| Crystal | Space group | System | Method | Remark | Result |
|---|---|---|---|---|---|
| triclinic Al7 La1 O12 | P-1 | - | ML-TASK | - | estimated bandgap energy 6.75 eV |
| cubic RaO (radium oxide) | Fm-3m | - | ML-DFT-HSE06 | - | estimated bandgap energy 3.07 eV |
| amorphous As4Sb48Se48 | - | - | ML-r2SCAN+rVV10 | a learned potential made the glass | density 5.40 g/cm^3 |
| monoclinic F2 Ge1 O3 Sn1 | P21 | - | ML-DFT-r2SCAN | - | ε(0) 10.0 |
| BaNb4CdO12 | P-1 | - | ML-DFT-r2SCAN | - | electronic part of the relative permittivity (εel) 4.87 |
| triclinic C17H16OS | P-1 | (2-21) surface plane | ML-DFT-r2SCAN | - | surface energy per unit area 0.04 J m-2 |
| rhombohedral Cs1 Li6 Nb1 O6 | R-3m | (10-11) surface plane | ML-DFT-r2SCAN | - | ionization energy 3.50 eV |
| CdP2(100) on top of Si2N2O(010) | - | - | ML-r2SCAN+rVV10 with HSE06 band edges | - | valence-band edge of CdP2 above that of Si2N2O 1.48 eV |
| orthorhombic Ge1 In1 P1 Si1 | Pmm2 | - | ML-r2SCAN+rVV10 | - | hole effective mass 0.254 mₑ |
| orthorhombic Cu1 Mg1 Pd1 | Imma | - | ML-DFT-r2SCAN | - | free-carrier plasma frequency 5.71 eV |
| monolayer MoSe2 on RuO2(110) | - | - | ML-r2SCAN+rVV10 | - | ideal work of separation (unrelaxed) 0.42 J m-2 |
| amorphous Al50Y50 oxynitride with 39% N | - | - | ML-DFT-r2SCAN | a learned potential made the glass | formation energy per atom -2.60 eV per atom |
| hexagonal Cu1 Na1 Sb1 | P63mc | (0001) surface plane | ML-DFT-r2SCAN | - | surface energy per unit area 0.41 J m-2 |
| AgBe2AlTe4 | I-4 | - | ML-r2SCAN+rVV10 | - | modulus of rigidity (G) 27.5 GPa |
| hexagonal B24 Sc10 Si6 Ta7 | P63/mmc | (11-23) surface plane | an ML model of the study of adsorption in HSE06+D4 (starting from r2SCAN+rVV10's structures) | - | CO adsorption energy (HSE06+D4) -2.52 eV |
| BaTiO3/KTaxNb1−xO3 (x = 0.5) interface (substrate: CaZr0.75Hf0.25O3(001)) | - | - | an ML model of a dielectric-dependent hybrid + spin-orbit coupling | this method failed a lab check | conduction-band edge of KTa0.5Nb0.5O3 above that of BaTiO3 -0.16 eV |
| amorphous In4S25Te71 | - | - | ML-r2SCAN with HSE06's shift | a learned potential made the glass; this method failed a lab check | estimated Eg (Tauc) 0.57 eV |
| amorphous Zn0.5W0.29Sn0.21O1.79 | - | - | ML-r2SCAN+rVV10 | a learned potential made the glass | density 6.27 g/cm^3 |
| amorphous C–H (83 at.% C and 17 at.% H, ρ = 2.550 g/cm³) | - | - | ML-r2SCAN+rVV10 | a learned potential made the glass | formation energy per atom 0.46 eV per atom |
| HfPb15N16H16O48F32 | Cm | - | ML-r2SCAN+D4 | - | formation energy -1.34 eV per atom |
| amorphous Ag32As10Sb27Se31 | - | - | ML-r2SCAN+rVV10 | a learned potential made the glass | E-modulus 34.8 GPa |
| tetragonal Ag1 Al1 Ge1 O4 | I-4 | - | ML-DFT-r2SCAN | - | estimated bandgap energy 2.19 eV |
| orthorhombic Cd2 O4 V1 | Imma | - | ML-DFT-r2SCAN | - | estimated bandgap energy 0.67 eV |
| Pt5AuTe8 | F-43m | (100) surface | ML-DFT-r2SCAN | - | surface energy per unit area 0.39 J m-2 |
| In(101) on HfN(110) (rock salt structure) | - | - | ML-r2SCAN+rVV10 | this method failed a lab check | ideal work of separation 2.25 J m-2 |
| amorphous Ti0.59Hf0.33Mg0.08O1.92 | - | - | ML-r2SCAN+rVV10 | a learned potential made the glass | density 5.90 g/cm^3 |
| monoclinic Ga3 K1 N10 Zn10 | P21 | - | ML-DFT-HSE06 | - | estimated bandgap energy 1.47 eV |
| amorphous Y48Mg37Si15 oxide | - | - | ML-DFT-r2SCAN | a learned potential made the glass | estimated Eg (with band tails) 4.06 eV |
| Ba2OIF | Cmme | - | ML-r2SCAN+rVV10 | - | effective mass of electrons 0.54 mₑ |
| ZrO2–crystalline Ag3MoC4 interface, with 2 O/nm² at the interface | - | - | ML-DFT-r2SCAN | a learned potential made the glass; this method failed a lab check | EWF 4.16 eV |
| amorphous Sn0.55Ga0.37Mg0.08O1.735 | - | - | ML-r2SCAN+rVV10 | a learned potential made the glass | density 6.01 g/cm^3 |
| In0.25Al0.75N/In0.3125Al0.4375Ga0.25N on Al0.0625Ga0.9375N(0001) | - | - | ML-HSE06 + spin-orbit coupling | this method failed a lab check | conduction-band edge of In0.3125Al0.4375Ga0.25N above that of In0.25Al0.75N -0.48 eV |